These calculated values have been blurred a little, so none is exact

Task: estimate the approximate HSE06 result for Si on La's site next to a vacancy of O in hexagonal La2O3 [P-3m1] (remark: the host may rearrange around Si_La–v_O(-3)).
Answer: association energy (energy released on pairing) for (Si_La-v_O)³⁻ from Si_La¹⁻ + v_O²⁻ 1.67 eV

Task: estimate the approximate HSE06 result for P on Se's site next to Re on W's site in 2H-WSe2 [P63/mmc] (remark: the donor level of Re_W is probably too deep).
Answer: association energy (energy released on pairing) for neutral pair from neutral constituents 1.47 eV

Q: What does approximate HSE06 give for a nearest-neighbor Nb_Hf–Hᵢ pair in monoclinic hafnium(IV) oxide?
A: The association energy (energy released on pairing) for (Nb_Hf-Hᵢ)⁰ from Nb_Hf¹⁺ + Hᵢ¹⁻ is 0.85 eV.

Q: What does approximate HSE06 give for a nearest-neighbor As_Ga–Be_Ga pair in gallium monoarsenide (GaAs)?
A: The association energy (energy released on pairing) for (As_Ga-Be_Ga)⁰ from As_Ga¹⁺ + Be_Ga¹⁻ is 0.15 eV.

Q: What does approximate HSE06 give for a nearest-neighbor Al_Si–v_Si pair in 4H-carborundum [P6₃mc, no. 186] (remark: Al_Si–v_Si(-4) may not be converged; Al_Si–v_Si can rearrange into a lower defect)?
A: The ε(3-/4-) − E_v is 2.53 eV.

Task: estimate the approximate HSE06 result for Ga on Al's site next to a vacancy of Al in alpha-Al2O3 [R-3c] (remark: Ga_Al–v_Al can rearrange into a lower defect).
Answer: ε(0/1-) − E_v 1.36 eV

Q: What does approximate HSE06 give for a nearest-neighbor Y_Zr–v_O pair in monoclinic zirconium(IV) oxide [P2₁/c, no. 14]?
A: The ε(1+/0) − E_v is 3.78 eV.

Q: What does approximate HSE06 give for a nearest-neighbor Cl_S–Ta_Mo pair in 2H-moly disulfide [P6₃/mmc, no. 194]?
A: The association energy (energy released on pairing) for (Cl_S-Ta_Mo)¹⁻ from Cl_S⁰ + Ta_Mo¹⁻ is -0.16 eV.

Task: estimate the approximate HSE06 result for migration of the phosphorus interstitial in gallium(III) antimonide (GaSb) (1- charge state) (remark: The final single points moved r2SCAN's barrier by +0.25 eV, so it depends on the k-points, or on which electronic state a run finds).
Answer: three-dimensional migration energy 0.94 eV

Q: What does approximate HSE06 give for In on Si's site next to S on Si's site in diamond cubic Si [Fd-3m]?
A: The association energy (energy released on pairing) for neutral pair from neutral constituents is 1.73 eV.

Task: estimate the approximate r²SCAN result for migration of the germanium interstitial in red copper oxide (Cu₂O) [Pn-3m, no. 224] (cuprite, 2+ charge state).
Answer: three-dimensional migration energy 0.69 eV

Q: What does approximate HSE06 give for a nearest-neighbor Hf_In–Mg_Zn pair in indium gallium zinc oxide (InGaZnO₄) [P2/m, no. 10] (chemically ordered alloy)?
A: The association energy (energy released on pairing) for Fermi energy at mid-gap is 0.32 eV.

Q: What does approximate HSE06 give for Ca on Ga's site next to interstitial F in wurtzite GaN [P63mc] (remark: Ca_Ga–F_i(0) can rearrange into a lower defect; Ca_Ga–F_i can rearrange into a lower defect; F_i can rearrange into a lower defect)?
A: The association energy (energy released on pairing) for (Ca_Ga-Fᵢ)⁰ from Ca_Ga¹⁻ + Fᵢ¹⁺ is 0.84 eV.

Q: What does approximate HSE06 give for S on As's site next to Te on As's site in CuAu-I ordered InGaAs2 [P-4m2] (an ordered alloy)?
A: The association energy (energy released on pairing) for Fermi energy at the valence band edge is -0.38 eV.

Q: What does approximate HSE06 give for interstitial F next to interstitial O in diamond-cubic Ge [Fd-3m]?
A: The association energy (energy released on pairing) for neutral pair from neutral constituents is -0.17 eV.

Q: What does approximate HSE06 give for Mg migration by the interstitial mechanism in GeO2 [P42/mnm] (rutile, charge +2)?
A: The migration barrier E_m in the [0 0 1] direction is 0.2 eV.